{"compound": "Pb5Se7", "space_group": "No. 12", "system": "pair of Se_Pb and Pb_Se antisite defects, charge: 0", "method": "ML-r²SCAN+rVV10", "site-exchange energy for two neighboring atoms [eV]": 1.85}
{"compound": "AlSiCN", "space_group": "Pmc21", "system": "Si and Al on each other's sites, charge: 0", "method": "ML-r²SCAN+rVV10", "site-exchange energy for two neighboring atoms [eV]": 0.56}
{"compound": "Zn2Si3O8", "space_group": "No. 212", "system": "pair of Si_Zn and Zn_Si antisite defects, charge: 0", "method": "ML-r²SCAN", "site-exchange energy for two neighboring atoms [eV]": 3.14}
{"compound": "Cr9Cu6NiPd2S24", "space_group": "No. 53", "system": "pair of Cr_Ni and Ni_Cr antisite defects, charge: 0", "method": "ML-r²SCAN", "site-exchange energy for two neighboring atoms [eV]": 0.19}
{"compound": "CdGa3SnSb2P4", "space_group": "R3m", "system": "Sn and Cd on each other's sites, charge: 0", "method": "ML-r²SCAN+rVV10", "site-exchange energy for two neighboring atoms [eV]": 0.11}
{"compound": "HfAl2Ru", "space_group": "No. 146", "system": "pair of Al_Hf and Hf_Al antisite defects, charge: 0", "method": "ML-r²SCAN", "site-exchange energy for two neighboring atoms [eV]": 1.38}
{"compound": "Ta3Zn4", "space_group": "No. 139", "system": "pair of Zn_Ta and Ta_Zn antisite defects, charge: 0", "method": "ML-r²SCAN", "site-exchange energy for two neighboring atoms [eV]": 1.47}
{"compound": "Sr2CaPbSe4", "space_group": "No. 123", "system": "pair of Pb_Sr and Sr_Pb antisite defects, charge: 0", "method": "ML-r²SCAN+rVV10", "site-exchange energy for two neighboring atoms [eV]": 0.04}
{"compound": "GaAl2N3", "space_group": "No. 8", "system": "pair of Al_Ga and Ga_Al antisite defects, charge: 0", "method": "ML-r²SCAN", "site-exchange energy for two neighboring atoms [eV]": -0.08}
{"compound": "Rh5Ga4Sn", "space_group": "P4/mmm", "system": "Ga and Rh on each other's sites, charge: 0", "method": "ML-r²SCAN", "site-exchange energy for two neighboring atoms [eV]": 1.82}
{"compound": "V3Pt", "space_group": "Pm-3n", "system": "Pt and V on each other's sites, charge: 0", "method": "ML-r²SCAN", "site-exchange energy for two neighboring atoms [eV]": 0.88}
{"compound": "ScMnZn5SiNi", "space_group": "No. 189", "system": "pair of Ni_Sc and Sc_Ni antisite defects, charge: 0", "method": "ML-r²SCAN", "site-exchange energy for two neighboring atoms [eV]": 1.75}
{"compound": "Hf2NbGe2", "space_group": "No. 127", "system": "pair of Nb_Hf and Hf_Nb antisite defects, charge: 0", "method": "ML-r²SCAN", "site-exchange energy for two neighboring atoms [eV]": 0.71}
{"compound": "LaCu2As2", "space_group": "No. 129", "system": "pair of La_As and As_La antisite defects, charge: 0", "method": "ML-r²SCAN+rVV10", "site-exchange energy for two neighboring atoms [eV]": 4.30}
{"compound": "BaZrAs2O8", "space_group": "No. 164", "system": "pair of Zr_As and As_Zr antisite defects, charge: 0", "method": "ML-r²SCAN", "site-exchange energy for two neighboring atoms [eV]": 2.88}
{"compound": "La4CN", "space_group": "No. 10", "system": "pair of C_La and La_C antisite defects, charge: 0", "method": "ML-r²SCAN", "site-exchange energy for two neighboring atoms [eV]": 5.92}
{"compound": "PdPtAl4", "space_group": "No. 19", "system": "pair of Pd_Pt and Pt_Pd antisite defects, charge: 0", "method": "ML-r²SCAN", "site-exchange energy for two neighboring atoms [eV]": 0.16}
{"compound": "ThIn9Bi3Se20", "space_group": "Pmn21", "system": "Bi and In on each other's sites, charge: 0", "method": "ML-r²SCAN+rVV10", "site-exchange energy for two neighboring atoms [eV]": 0.53}
{"compound": "CrSe", "space_group": "P-3m1", "system": "Cr and Se on each other's sites, charge: 0", "method": "ML-r²SCAN+rVV10", "site-exchange energy for two neighboring atoms [eV]": 5.90}
{"compound": "Fr2Cs2SeSO4", "space_group": "P-1", "system": "O and Se on each other's sites, charge: 0", "method": "ML-r²SCAN", "site-exchange energy for two neighboring atoms [eV]": 2.76}
{"compound": "Sc6P2Se3S", "space_group": "C2/m", "system": "S and Se on each other's sites, charge: 0", "method": "ML-r²SCAN+rVV10", "site-exchange energy for two neighboring atoms [eV]": 0.00}
{"compound": "Zr3HfC4", "space_group": "No. 166", "system": "pair of Hf_Zr and Zr_Hf antisite defects, charge: 0", "method": "ML-r²SCAN", "site-exchange energy for two neighboring atoms [eV]": 0.09}
{"compound": "WPd6Cu5", "space_group": "No. 65", "system": "pair of Cu_W and W_Cu antisite defects, charge: 0", "method": "ML-r²SCAN", "site-exchange energy for two neighboring atoms [eV]": -0.16}
{"compound": "WHf2", "space_group": "No. 62", "system": "pair of Hf_W and W_Hf antisite defects, charge: 0", "method": "ML-r²SCAN", "site-exchange energy for two neighboring atoms [eV]": 0.72}